{"formula": "TaC", "sg": "Cmcm", "xc": "ML-r²SCAN", "widest phonon gap [cm-1]": 288}
{"formula": "Fr3HS2O8", "sg": "P21/m", "xc": "ML-r²SCAN", "widest phonon gap [cm-1]": 1171}
{"formula": "Y3MgAlS7", "sg": "P63", "xc": "ML-r²SCAN", "widest phonon gap [cm-1]": 61}
{"formula": "KSe", "sg": "I4/mcm", "xc": "ML-r2SCAN+rVV10", "widest phonon gap [cm-1]": 62}
{"formula": "LiFeSbO5H", "sg": "P-1", "xc": "ML-r2SCAN+U", "widest phonon gap [cm-1]": 2539}
{"formula": "ZnLuBTe2Se2", "sg": "P1", "xc": "ML-r2SCAN+rVV10", "widest phonon gap [cm-1]": 234}
{"formula": "HfRhNiO6", "sg": "P42nm", "xc": "ML-r2SCAN+U", "widest phonon gap [cm-1]": 50}
{"formula": "DyCuS2", "sg": "Pna21", "xc": "ML-r²SCAN", "widest phonon gap [cm-1]": 36}
{"formula": "RhHoC2", "sg": "Amm2", "xc": "ML-r²SCAN", "widest phonon gap [cm-1]": 691}
{"formula": "Bi3O4Br", "sg": "C2/c", "xc": "ML-r²SCAN", "widest phonon gap [cm-1]": 35}
{"formula": "Sm3NiGa3Ge2", "sg": "P-62m", "xc": "ML-r²SCAN", "widest phonon gap [cm-1]": 11}
{"formula": "MoLa2O6", "sg": "Pca21", "xc": "ML-r²SCAN", "widest phonon gap [cm-1]": 81}